Estimated by a model fitted to DFT

ML-HSE06 gives Co migration by the interstitial mechanism in Al2O3 (R-3c) (corundum, charge +2) a migration barrier of 3.04 eV.
ML-predicted r2SCAN gives As in interstitial configuration, q = +1 in GaP (zinc-blende) a kinetic barrier to long-range diffusion of 0.62 eV.